{"compound": "a-SiO2/a-HfO2 (oxide layer: 75% Na + 25% V)", "method": "ML-r²SCAN", "remark": "a learned potential made the glass; this method failed a lab check; the HfO2 is largely crystalline", "threshold shift [V]": -1.340}
{"compound": "amorphous SiO2/HfO2 with an oxide layer of 75% Ac and 25% Ca", "method": "ML-r²SCAN", "remark": "a learned potential made the glass; this method failed a lab check; the HfO2 is largely crystalline", "threshold shift [V]": -0.688}
{"compound": "amorphous SiO2/HfO2 with an oxide layer of 75% U and 25% Be", "method": "ML-r²SCAN", "remark": "a learned potential made the glass; this method failed a lab check; the HfO2 is largely crystalline", "threshold shift [V]": -0.142}
{"compound": "amorphous SiO2/HfO2 interface with 3.6×10¹⁴ cations per cm² (50% Ge, 50% Rb) added as an oxide layer", "method": "ML-r²SCAN", "remark": "a learned potential made the glass; this method failed a lab check; the HfO2 is largely crystalline", "threshold shift [V]": -1.088}
{"compound": "amorphous SiO2/HfO2 interface with 3.6×10¹⁴ cations per cm² (50% Dy, 50% Ra) added as an oxide layer", "method": "ML-r²SCAN", "remark": "a learned potential made the glass; this method failed a lab check; the HfO2 is largely crystalline", "threshold shift [V]": -0.767}
{"compound": "amorphous SiO2/HfO2 with an oxide layer of 75% Ti and 25% Gd", "method": "ML-r²SCAN", "remark": "a learned potential made the glass; this method failed a lab check; the HfO2 is largely crystalline", "threshold shift [V]": -0.142}
{"compound": "a-SiO2/a-HfO2 (oxide layer: 75% Sc + 25% Po)", "method": "ML-r²SCAN", "remark": "a learned potential made the glass; this method failed a lab check; the HfO2 is largely crystalline", "threshold shift [V]": -0.556}
{"compound": "amorphous SiO2/HfO2 with an oxide layer of 75% Dy and 25% Po", "method": "ML-r²SCAN", "remark": "a learned potential made the glass; this method failed a lab check; the HfO2 is largely crystalline", "threshold shift [V]": -0.684}
{"compound": "a-SiO2/a-HfO2 (oxide layer: 75% Zr + 25% Mg)", "method": "ML-r²SCAN", "remark": "a learned potential made the glass; this method failed a lab check; the HfO2 is largely crystalline", "threshold shift [V]": -0.137}
{"compound": "amorphous SiO2/HfO2 with an oxide layer of 75% Zr and 25% Sr", "method": "ML-r²SCAN", "remark": "a learned potential made the glass; this method failed a lab check; the HfO2 is largely crystalline", "threshold shift [V]": -0.417}
{"compound": "a-SiO2/a-HfO2 (oxide layer: 50% Na + 50% Tm)", "method": "ML-r²SCAN", "remark": "a learned potential made the glass; this method failed a lab check; the HfO2 is largely crystalline", "threshold shift [V]": -1.033}
{"compound": "amorphous SiO2–HfO2 dielectric stack whose radium oxide interlayer contains 3.6×10¹⁴ cations per square centimetre", "method": "ML-r²SCAN", "remark": "a learned potential made the glass; this method failed a lab check; the HfO2 is largely crystalline", "threshold shift [V]": -1.120}
{"compound": "a-SiO2/a-HfO2 (oxide layer: 50% B + 50% Ho)", "method": "ML-r²SCAN", "remark": "a learned potential made the glass; this method failed a lab check; the HfO2 is largely crystalline", "threshold shift [V]": -0.237}
{"compound": "amorphous SiO2/HfO2 with an oxide layer of 75% In and 25% Ga", "method": "ML-r²SCAN", "remark": "a learned potential made the glass; this method failed a lab check; the HfO2 is largely crystalline", "threshold shift [V]": -0.109}
{"compound": "amorphous SiO2/HfO2 with an oxide layer of 75% Sc and 25% Ce", "method": "ML-r²SCAN", "remark": "a learned potential made the glass; this method failed a lab check; the HfO2 is largely crystalline", "threshold shift [V]": -0.304}
{"compound": "a-SiO2/a-HfO2 (oxide layer: 75% Cs + 25% Bi)", "method": "ML-r²SCAN", "remark": "a learned potential made the glass; this method failed a lab check; the HfO2 is largely crystalline", "threshold shift [V]": -1.949}
{"compound": "a-SiO2/a-HfO2 (oxide layer: 50% Sr + 50% Tc)", "method": "ML-r²SCAN", "remark": "a learned potential made the glass; this method failed a lab check; the HfO2 is largely crystalline", "threshold shift [V]": -0.732}
{"compound": "a-SiO2/a-HfO2 (oxide layer: 75% Rb + 25% Ta)", "method": "ML-r²SCAN", "remark": "a learned potential made the glass; this method failed a lab check; the HfO2 is largely crystalline", "threshold shift [V]": -1.589}
{"compound": "amorphous SiO2/HfO2 with an oxide layer of 50% Ca and 50% Zr, at 3.6×10¹⁴ cations/cm²", "method": "ML-r²SCAN", "remark": "a learned potential made the glass; this method failed a lab check; the HfO2 is largely crystalline", "threshold shift [V]": -0.494}
{"compound": "a-SiO2/a-HfO2 (oxide layer: 50% Sr + 50% Mg)", "method": "ML-r²SCAN", "remark": "a learned potential made the glass; this method failed a lab check; the HfO2 is largely crystalline", "threshold shift [V]": -0.830}
{"compound": "amorphous SiO2–HfO2 dielectric stack whose titanium oxide interlayer contains 10.9×10¹⁴ cations per square centimetre", "method": "ML-r²SCAN", "remark": "a learned potential made the glass; this method failed a lab check; the HfO2 is largely crystalline", "threshold shift [V]": -0.090}
{"compound": "amorphous SiO2/HfO2 with an oxide layer of 50% Ac and 50% Nd", "method": "ML-r²SCAN", "remark": "a learned potential made the glass; this method failed a lab check; the HfO2 is largely crystalline", "threshold shift [V]": -0.600}
{"compound": "amorphous SiO2–HfO2 dielectric stack whose gallium oxide interlayer contains 3.6×10¹⁴ cations per square centimetre", "method": "ML-r²SCAN", "remark": "a learned potential made the glass; this method failed a lab check; the HfO2 is largely crystalline", "threshold shift [V]": 0.134}
{"compound": "amorphous SiO2/HfO2 with an oxide layer of 75% Mo and 25% Ca", "method": "ML-r²SCAN", "remark": "a learned potential made the glass; this method failed a lab check; the HfO2 is largely crystalline", "threshold shift [V]": -0.419}
{"compound": "a-SiO2/a-HfO2 (oxide layer: 75% Dy + 25% B)", "method": "ML-r²SCAN", "remark": "a learned potential made the glass; this method failed a lab check; the HfO2 is largely crystalline", "threshold shift [V]": -0.310}
{"compound": "a-SiO2/a-HfO2 (oxide layer: 75% Ag + 25% Sm)", "method": "ML-r²SCAN", "remark": "a learned potential made the glass; this method failed a lab check; the HfO2 is largely crystalline", "threshold shift [V]": -0.882}
{"compound": "a-SiO2/a-HfO2 (oxide layer: 50% Ga + 50% Ge)", "method": "ML-r²SCAN", "remark": "a learned potential made the glass; this method failed a lab check; the HfO2 is largely crystalline", "threshold shift [V]": 0.069}
{"compound": "a-SiO2/a-HfO2 (oxide layer: 50% Ce + 50% P)", "method": "ML-r²SCAN", "remark": "a learned potential made the glass; this method failed a lab check; the HfO2 is largely crystalline", "threshold shift [V]": -0.584}
{"compound": "a-SiO2/a-HfO2 (oxide layer: 75% U + 25% Nd)", "method": "ML-r²SCAN", "remark": "a learned potential made the glass; this method failed a lab check; the HfO2 is largely crystalline", "threshold shift [V]": -0.237}
{"compound": "a-SiO2/a-HfO2 (oxide layer: 75% Ce + 25% Ge)", "method": "ML-r²SCAN", "remark": "a learned potential made the glass; this method failed a lab check; the HfO2 is largely crystalline", "threshold shift [V]": -0.467}
{"compound": "a-SiO2/a-HfO2 (oxide layer: 75% W + 25% Ta)", "method": "ML-r²SCAN", "remark": "a learned potential made the glass; this method failed a lab check; the HfO2 is largely crystalline", "threshold shift [V]": -0.216}